Surrogate-model predictions

## wurtzite ZnO in P63mc, C on O's site next to F on O's site
ML-predicted DFT-HSE06 results
pair binding energy for neutral pair from neutral constituents (positive means attraction): 1.13 eV

## bixbyite In2O3 in Ia-3, Sc_In-Zr_In complex
estimated DFT-HSE06 results
pair binding energy for Fermi level at the host's own trapped hole's level (positive means attraction): -0.14 eV

## InGaZnO4 in P2/m, Sr on Ga's site next to a vacancy of O, an ordered alloy
surrogate DFT-HSE06 results
remark: shallow levels aren't counted
E(+1/-1) - E_VBM: 2.92 eV

## Pt in Fm-3m, diffusion of the Bi_Pt-V_Pt complex, fcc
ML-DFT-r2SCAN results
migration barrier: 1.67 eV

## wurtzite GaN in P63mc, P on N's site next to Sn on Ga's site
ML-DFT-HSE06 results
pair binding energy for EF at the CBM (positive means attraction): -0.06 eV

## La2 O3 in P-3m1, diffusion of the C_La-V_La complex, hexagonal, 2- charge state
ML-predicted DFT-HSE06 results
migration barrier: 2.07 eV

## β-Ga2O3 in C2/m, Y on Ga's site next to a vacancy of O
surrogate DFT-HSE06 results
remark: shallow levels aren't counted
E(+2/0) - E_VBM: 2.87 eV

## sinoite (Si2N2O), Mg_Si-F_i complex
estimated DFT-HSE06 results
remark: shallow levels aren't counted
E(-1/-2) - E_VBM: 2.42 eV

## tungstenite (WS2) in P6_3/mmc, C_S-Cu_i complex
ML-predicted DFT-HSE06 results
pair binding energy for (C_S–Cu_i)^-1 from C_S^-1 + Cu_i^0 (positive means attraction): 2.16 eV

## 4H-SiC in P63mc, Mg on Si's site next to interstitial N
estimated DFT-HSE06 results
remark: shallow levels aren't counted
E(-1/-2) - E_VBM: 2.43 eV

## baddeleyite (ZrO2), W_Zr-Y_Zr complex
estimated DFT-HSE06 results
remark: shallow levels aren't counted
E_CBM - E(+1/0): 2.05 eV

## h-BN in P63/mmc, Re on B's site next to Ti on B's site
estimated DFT-HSE06 results
remark: shallow levels aren't counted
E(+2/+1) - E_VBM: 1.76 eV

## rocksalt MgO, As_Mg-Sc_Mg complex
estimated DFT-HSE06 results
remark: shallow levels aren't counted
E(+2/0) - E_VBM: 4.36 eV

## ferroelectric orthorhombic HfO2, Cd_Hf-V_O complex
surrogate DFT-HSE06 results
remark: shallow levels aren't counted
E(+2/0) - E_VBM: 0.83 eV

## zircon (ZrSiO4), Ga_Zr-P_Si complex
ML-DFT-HSE06 results
pair binding energy for (Ga_Zr–P_Si)^+1 from Ga_Zr^0 + P_Si^+1 (positive means attraction): 0.25 eV

## C in Fd-3m, Cl_C-Mg_C complex
ML-estimated DFT-HSE06 results
pair binding energy for (Cl_C–Mg_C)^+1 from Cl_C^+2 + Mg_C^-1 (positive means attraction): 5.82 eV